CuHg2AlSe4 [I-4], Ni on Cu's site
functional: ML-HSE06
remark: further charges may be stable
transition level above valence band (+1/0): 0.6 eV

BaCu2O2 [I41/amd, tetragonal], Cl-for-O substitution
functional: ML-HSE06
remark: further charges may be stable
transition level above valence band (+1/0): 2.0 eV

TeS [P42/m, tetragonal], S interstitial
functional: ML-HSE06
remark: further charges may be stable
transition level above valence band (+1/0): 0.4 eV

Cu2MgGeTe4 [I-42m, tetragonal], Fe-for-Cu substitution
functional: ML-HSE06
remark: further charges may be stable
transition level above valence band (+1/0): 0.6 eV

Al4C2SeS [I-4, tetragonal], F-for-Se substitution
functional: ML-r²SCAN with HSE06 band edges
remark: further charges may be stable
transition level above valence band (+1/0): 2.2 eV

AgMg2BiSe4 [I-42m, tetragonal], Bi vacancy
functional: ML-r²SCAN with HSE06 band edges
remark: further charges may be stable
transition level above valence band (+1/0): 0.5 eV

Rh2O3 [Pbcn], interstitial Ni
functional: ML-HSE06
remark: further charges may be stable
transition level above valence band (+1/0): 1.8 eV

SnSeS [R3m, rhombohedral], S on the Se site
functional: ML-r²SCAN+rVV10 with HSE06 band edges
remark: further charges may be stable
transition level above valence band (+1/0): 0.0 eV

SrAu2O4 [I41/a, tetragonal], Ba-for-Sr substitution
functional: ML-HSE06
remark: further charges may be stable
transition level above valence band (+1/0): 0.1 eV

Fr4K2Si3P6 [P-31m, trigonal], Cr-for-Si substitution
functional: ML-r²SCAN+rVV10 with HSE06 band edges
remark: further charges may be stable
transition level above valence band (+1/0): 0.3 eV

Sr3In2O6 [I4/mmm, tetragonal], In on the Sr site
functional: ML-r²SCAN with HSE06 band edges
remark: further charges may be stable
transition level above valence band (+1/0): 2.4 eV

Ag2InAlTe4 [I-4, tetragonal], Sn-for-In substitution
functional: ML-r²SCAN+rVV10 with HSE06 band edges
remark: further charges may be stable
transition level above valence band (+1/0): 0.9 eV

CsOH·3H2O [P21/c, monoclinic], Sr-for-Cs substitution
functional: ML-r²SCAN+rVV10 with HSE06 band edges
remark: further charges may be stable
transition level above valence band (+1/0): 6.3 eV

Si3N4 [P31c], S on N's site
functional: ML-r²SCAN with HSE06 band edges
remark: further charges may be stable
transition level above valence band (+1/0): 4.2 eV

TiPoO4 [P2/c, monoclinic], Ti vacancy
functional: ML-r²SCAN with HSE06 band edges
remark: further charges may be stable
transition level above valence band (+1/0): 0.6 eV

trirutile ZnTa2O6, Br-for-O substitution
functional: ML-HSE06
remark: further charges may be stable
transition level above valence band (+1/0): 4.0 eV

Mg2Zn3SeS4 [I-4m2, tetragonal], F-for-Se substitution
functional: ML-r²SCAN with HSE06 band edges
remark: further charges may be stable
transition level above valence band (+1/0): 2.7 eV

ordered GaSb0.75As0.25 [P-43m, cubic], C-for-As substitution
functional: ML-HSE06
remark: further charges may be stable
transition level above valence band (+1/0): 0.0 eV

LiAlGe2P4 [Pc, monoclinic], Al on the Li site
functional: ML-HSE06
remark: further charges may be stable
transition level above valence band (+1/0): 1.5 eV

SrSn3S4 [Pm, monoclinic], Gd-for-Sn substitution
functional: ML-r²SCAN+rVV10 with HSE06 band edges
remark: further charges may be stable; 4f levels left out
transition level above valence band (+1/0): 1.1 eV

Be2SnS4 [Pnma, orthorhombic], S vacancy
functional: ML-r²SCAN with HSE06 band edges
remark: further charges may be stable
transition level above valence band (+1/0): 0.8 eV

ordered GeSe0.875Te0.125 [P-1, triclinic], Gd-for-Ge substitution
functional: ML-r²SCAN+rVV10 with HSE06 band edges
remark: further charges may be stable; 4f levels left out
transition level above valence band (+1/0): 1.2 eV

Rb2TlNpO6 [Pbam], F on O's site
functional: ML-HSE06
remark: further charges may be stable
transition level above valence band (+1/0): 1.5 eV

MgInF5 [C2221, orthorhombic], F vacancy
functional: ML-HSE06
remark: further charges may be stable
transition level above valence band (+1/0): 5.7 eV